| Compound | Functional | Free energy of grain boundary segregation [eV] |
|---|---|---|
| Ca in the Cu matrix (T = 700 K) | ML-r2SCAN | -1.35 |
| Nb dissolved in Co (hcp) at 600 K | ML-r2SCAN | -0.49 |
| F in Ni at 650 K | ML-r2SCAN | -1.45 |
| Pt in the Rh matrix (T = 600 K) | ML-r2SCAN | -0.22 |
| H in the Cu matrix (T = 550 K) | ML-r2SCAN | -0.21 |
| Re in Cu at 750 K | ML-r2SCAN | -0.26 |
| Mo in Al at 800 K | ML-r2SCAN | -0.33 |
| Au in the Cu matrix (T = 800 K) | ML-r2SCAN | -0.32 |
| Te in the Ta matrix (T = 750 K) | ML-r2SCAN | -0.93 |
| Tc in the Pt matrix (T = 500 K) | ML-r2SCAN | 0.01 |
| Li in the Pt matrix (T = 450 K) | ML-r2SCAN | 0.00 |
| Mn in the Ir matrix (T = 450 K) | ML-r2SCAN | -0.18 |